ML estimates (not simulated directly):

ML-r2SCAN predicts that Zn$_{2}$C$_{3}$ (#12) has a κ$_{L}$ (avg., isotopically pure, 300 K, r2SCAN-BTE) of 7 W m-1 K-1.
ML-r²SCAN+U predicts that MnKCrO4 (Imma) (at 300 K) has an isotopically pure lattice thermal conductivity of 14 W m-1 K-1.
ML-r2SCAN predicts that Zn3P8Ru (P42/nmc) (at 300 K) has an isotopically pure lattice thermal conductivity of 14 W m-1 K-1.
ML-r²SCAN+rVV10 predicts that Sn$_{5}$TeSe$_{4}$ (#79) (temperature: 300) has a κ$_{L}$ (avg., isotopically pure, 300 K, r2SCAN-BTE) of 1.2 W m-1 K-1.
ML-r2SCAN gives Tb$_{2}$Ca$_{2}$Se$_{5}$ (#164) (temp. 300 K) an isotopically pure lattice thermal conductivity of 5 W m-1 K-1.
ML-r2SCAN predicts that Fe$_{2}$MgCa$_{3}$Ra$_{2}$H$_{16}$ (#2) (temp. 300 K) has an isotopically pure lattice thermal conductivity of 4 W m-1 K-1.
ML-r²SCAN+U gives Nb$_{2}$BaO$_{6}$ (#162) (temp. 300 K) an isotopically pure lattice thermal conductivity of 2.7 W m-1 K-1.
ML-r2SCAN predicts that K$_{3}$B$_{6}$S$_{10}$Br (#2) (temp. 300 K) has an isotopically pure lattice thermal conductivity of 0.6 W m-1 K-1.
ML-r²SCAN+rVV10 predicts that RuOBr$_{2}$ (#12) has a κ$_{L}$ (avg., isotopically pure, 300 K, r2SCAN-BTE) of 22 W m-1 K-1.
ML-r2SCAN gives Be3GaAlSi6O18 (P-31c) (at 300 K) an isotopically pure lattice thermal conductivity of 15 W m-1 K-1.
ML-r2SCAN gives ScLaO$_{3}$ (#11) (temp. 300 K) an isotopically pure lattice thermal conductivity of 6 W m-1 K-1.
ML-r2SCAN predicts that Hf$_{3}$O$_{3}$N$_{2}$ (#63) (temp. 300 K) has an isotopically pure lattice thermal conductivity of 16 W m-1 K-1.
ML-r²SCAN+U gives TlCoLa$_{2}$O$_{6}$ (#148) (temp. 300 K) an isotopically pure lattice thermal conductivity of 1.9 W m-1 K-1.
ML-r2SCAN predicts that RhCo$_{3}$Si$_{3}$Ge$_{3}$Te$_{6}$ (#4) (temperature: 300) has a κ$_{L}$ (avg., isotopically pure, 300 K, r2SCAN-BTE) of 8 W m-1 K-1.
ML-r²SCAN+rVV10 gives BaGeS2 (P21/c) a κ$_{L}$ (avg., isotopically pure, 300 K, r2SCAN-BTE) of 1.3 W m-1 K-1.
ML-r2SCAN predicts that LaIrS (P213) has a κ$_{L}$ (avg., isotopically pure, 300 K, r2SCAN-BTE) of 2.4 W m-1 K-1.
ML-r2SCAN predicts that t-AlF$_{3}$ (temp. 300 K) has an isotopically pure lattice thermal conductivity of 5 W m-1 K-1.
ML-r²SCAN+rVV10 gives HgZn$_{2}$Se$_{3}$ (#9) (temp. 300 K) an isotopically pure lattice thermal conductivity of 1.4 W m-1 K-1.
ML-r2SCAN gives CsRb3Br12 (C2) (at 300 K) an isotopically pure lattice thermal conductivity of 0.24 W m-1 K-1.
ML-r2SCAN predicts that Sn$_{2}$Gd$_{2}$O$_{7}$ (#227) (temp. 300 K) has an isotopically pure lattice thermal conductivity of 4 W m-1 K-1.
ML-r²SCAN+U predicts that CdSeO$_{3}$ (#14) (temp. 300 K) has an isotopically pure lattice thermal conductivity of 2.1 W m-1 K-1.
ML-r2SCAN predicts that Nb$_{2}$Sr$_{2}$O$_{7}$ (#46) (temp. 300 K) has an isotopically pure lattice thermal conductivity of 2.2 W m-1 K-1.
ML-r2SCAN gives SrGe2P2 (P42mc) (at 300 K) an isotopically pure lattice thermal conductivity of 1.6 W m-1 K-1.
ML-r2SCAN gives IrYO$_{3}$F (#12) a κ$_{L}$ (avg., isotopically pure, 300 K, r2SCAN-BTE) of 9 W m-1 K-1.
ML-r²SCAN+U predicts that CuFeTi2O6 (C2) (at 300 K) has an isotopically pure lattice thermal conductivity of 3 W m-1 K-1.
ML-r²SCAN+U gives NaFe(SO4)F (P21) (at 300 K) an isotopically pure lattice thermal conductivity of 1.2 W m-1 K-1.
ML-r2SCAN gives Ti$_{4}$Sr$_{3}$Ba$_{3}$O$_{14}$ (#9) (temperature: 300) a κ$_{L}$ (avg., isotopically pure, 300 K, r2SCAN-BTE) of 2.2 W m-1 K-1.
ML-r2SCAN predicts that Ga$_{2}$Mg$_{3}$Si$_{3}$O$_{12}$ (#230) (temp. 300 K) has an isotopically pure lattice thermal conductivity of 2.3 W m-1 K-1.
ML-r²SCAN+rVV10 gives LaLiTe$_{2}$ (#122) a κ$_{L}$ (avg., isotopically pure, 300 K, r2SCAN-BTE) of 1.5 W m-1 K-1.
ML-r²SCAN+rVV10 gives Hg$_{4}$Cd$_{3}$Np$_{2}$I$_{12}$Br$_{6}$ (#1) (temperature: 300) a κ$_{L}$ (avg., isotopically pure, 300 K, r2SCAN-BTE) of 0.24 W m-1 K-1.
ML-r²SCAN+rVV10 predicts that PtBa$_{6}$S$_{5}$ (#12) (temp. 300 K) has an isotopically pure lattice thermal conductivity of 4 W m-1 K-1.
ML-r2SCAN predicts that Ba2LiScO4 (P4/mmm) (at 300 K) has an isotopically pure lattice thermal conductivity of 4 W m-1 K-1.